Y6Al2TeSe (space group C2, #5), Y–Te antisite pair, charge: 0
functional: ML-r2SCAN+rVV10
formation energy of a pair of neighbouring anti-site defects: 2.96 eV

MgWO4 (space group P2/c, #13), Mg–W antisite pair, charge: 0
functional: ML-DFT (r2SCAN)
formation energy of a pair of neighbouring anti-site defects: 4.51 eV

Al4SiO8 (space group C2/m), Al and Si on each other's sites, charge: 0
functional: ML-DFT (r2SCAN)
formation energy of a pair of neighbouring anti-site defects: -0.10 eV

Hf3Co2Cu2Sb4 (space group Cmm2, #35), Hf–Co antisite pair, charge: 0
functional: ML-r2SCAN+rVV10
formation energy of a pair of neighbouring anti-site defects: 2.72 eV

Na2NpBr6 (space group P42/mnm, #136), Na–Np antisite pair, charge: 0
functional: ML-r2SCAN+rVV10
formation energy of a pair of neighbouring anti-site defects: 2.02 eV

Cu2Ge (space group Pnma), Cu and Ge on each other's sites, charge: 0
functional: ML-DFT (r2SCAN)
formation energy of a pair of neighbouring anti-site defects: 0.64 eV

RuPd (space group P4/mmm), Pd and Ru on each other's sites, charge: 0
functional: ML-DFT (r2SCAN)
formation energy of a pair of neighbouring anti-site defects: -0.03 eV

BaZn4Al8 (space group I4/mmm), Al and Zn on each other's sites, charge: 0
functional: ML-DFT (r2SCAN)
formation energy of a pair of neighbouring anti-site defects: 0.00 eV